Within ML-DFT-r2SCAN, a neutral Ta vacancy defect in TaRu [Pm$\bar{3}$m] (Ta-rich growth conditions) is found to have a formation enthalpy of 0.8 eV.